Surrogate-model predictions

## D022 NbGa3(101) covered by B2 TbMg(100)
ML-estimated r2SCAN+rVV10 results
ideal work of separation (W_sep): 3.02 J m-2

## rhombohedral MgCN2(01-12) covered by cubic LaSb(100)
ML-estimated r2SCAN+rVV10 results
remark: this method failed a lab check: work of separation
ideal work of separation (W_sep): 0.54 J m-2

## TaN(10-10) [P-62m] covered by cubic Nb3Sn(110)
ML-estimated r2SCAN+rVV10 results
ideal work of separation (W_sep): 4.53 J m-2

## R-3m KDyS2(10-14) on Fddd Sc2Te3(001)
ML-estimated r2SCAN+rVV10 results
ideal work of separation (W_sep): 0.53 J m-2

## Cmmm BiTi8O7(010) on Pnnm CuSe2(001)
ML-estimated r2SCAN+rVV10 results
ideal work of separation (W_sep): 1.53 J m-2

## hexagonal Ru2B3(10-12) covered by AuCu3-type TmIn3(100)
ML-estimated r2SCAN+rVV10 results
ideal work of separation (W_sep): 3.24 J m-2

## rhombohedral B6P(0001) covered by monoclinic MnPS3(001)
ML-estimated r2SCAN+rVV10 results
ideal work of separation (W_sep): 1.36 J m-2

## L12 CuAu3(111) covered by fcc Ag(111)
ML-estimated r2SCAN+rVV10 results
ideal work of separation (W_sep): 2.47 J m-2

## P4/mmm NbRu(110) on F-43m GaP(110)
ML-estimated r2SCAN+rVV10 results
remark: this method failed a lab check: work of separation
ideal work of separation (W_sep): 2.68 J m-2

## P63/mmc Re(10-10) on Pmn21 Cu2CdSiSe4(010)
ML-estimated r2SCAN+rVV10 results
remark: this method failed a lab check: work of separation
ideal work of separation (W_sep): 1.71 J m-2

## tetragonal TlInSe2(100) covered by cubic Ir(110)
ML-estimated r2SCAN+rVV10 results
remark: this method failed a lab check: work of separation
ideal work of separation (W_sep): 1.84 J m-2

## orthorhombic BaI2(101) covered by TaN(10-10) [P-62m]
ML-estimated r2SCAN+rVV10 results
remark: this method failed a lab check: work of separation
ideal work of separation (W_sep): 1.2 J m-2

## Pbcn W2C(111) on C2/m NbSb2(001)
ML-estimated r2SCAN+rVV10 results
ideal work of separation (W_sep): 3.78 J m-2

## chalcopyrite MgGeAs2(100) covered by WC-type ZrTe(10-10)
ML-estimated r2SCAN+rVV10 results
remark: this method failed a lab check: work of separation
ideal work of separation (W_sep): 0.39 J m-2

## cubic Ag3PO4(110) covered by cubic NbO(110)
ML-estimated r2SCAN+rVV10 results
remark: this method failed a lab check: work of separation
ideal work of separation (W_sep): 2.32 J m-2

## P-62m Pt2Ge(10-10) on Fd-3m ScNi2(100)
ML-estimated r2SCAN+rVV10 results
ideal work of separation (W_sep): 4.67 J m-2